ML-r²SCAN+rVV10 with HSE06 band edges gives the wurtzite-type BeO(11−20)/Cu(111) interface an n-type Schottky barrier height of 5.2 eV. ML-r²SCAN+U predicts that LuLa3O6 [R-3] has a predicted energy gap of 4.3 eV. ML-GW (G₀W₀@r²SCAN) predicts that CdHgSi4Se8 [P213] has a predicted energy gap of 3.2 eV. ML-r²SCAN and r²SCAN+rVV10 gives Pb2FrCl5 [I4/mcm] a total (electronic + ionic) dielectric constant of 25. ML-r2SCAN gives PdCoPt2 [I4/mmm] a bulk modulus of 226 GPa. ML-r²SCAN with HSE06 band edges gives V(Ta) in columbite-type cadmium metatantalate (remark: further charges may be stable) an E(0/−) - E_VBM of 1.8 eV. ML-HSE06 gives Zn(Al) in ordered In0.75Al0.25N [Cm] (remark: further charges may be stable) an E(+/0) - E_VBM of 0.1 eV. ML-r2SCAN gives SrCaSi2P4 [I-4] (remark: without LO-TO splitting) a maximum zone-center phonon frequency (no LO-TO splitting) of 498 cm^-1. ML-r²SCAN with HSE06 band edges gives Pd2B on AlSb(001) (remark: this method failed a lab check) an n-type Schottky barrier height of 1.0 eV. ML-HSE06 gives Ga3Hf3K7Cl26 [C2/m] a predicted energy gap of 3.4 eV. ML-r2SCAN gives Ga3Ni12Pt [P4/mmm] a predicted energy gap of 0.0 eV. an ML model of a dielectric-dependent hybrid with spin–orbit coupling gives the interface of β-Al0.5In0.25Ga1.25O3 with β-In0.25Al0.75GaO3 (substrate: β-Al0.5Ga1.5O3(010)) (remark: this method failed a lab check) an Ec(β-Al0.75In0.25GaO3) - Ec(β-Al0.5In0.25Ga1.25O3) of 0.3 eV.